- ScBa2P (space group Cmcm): ML-DFT (r2SCAN) elastic shear modulus 10.4 GPa
- Rb2SrCd2S4 (space group C2/m): ML-r2SCAN and r2SCAN+rVV10 static k value 9.6
- Mg3CdTeS3 (100) (space group P-43m): an ML model of the study of adsorption in HSE06+D4 (starting from r2SCAN+rVV10's structures) energy change on oxygen adsorption using the HSE06 hybrid functional with Grimme's D4 dispersion 0.91 eV
- YMn2Si2 (space group I4/mmm): ML-r2SCAN, quasi-harmonic to first order average linear CTE at room temperature (r2SCAN) 10.0 ×10⁻⁶ K⁻¹